Machine-learning estimates, not calculations

Compound  System  Theory  Remark  E(-/0) - E_VBM [eV]
baddeleyite-type hafnium oxide  complex of B at the Hf position and Sn at the Hf position  estimated hybrid DFT (HSE06)  shallow levels aren't counted  0.99